At the ML-r2SCAN+rVV10 level, Sr$_{2}$CaPd$_{4}$Sn$_{3}$ in P$\bar{4}$m2 shows a lowest plasmon of 11.6 eV. According to ML-DFT (r2SCAN), Cr$_{3}$Te$_{2}$S$_{2}$ in C2/m has a log moment slope with log volume of 0.42. According to ML-DFT (r2SCAN), NiPd8Bi2 in C2/m has a spin polarisation of current of 27 %. At the ML-DFT (r2SCAN) level, CuBS2 in I-42d shows a vibrational free energy (100 K) of 61.5 meV/atom.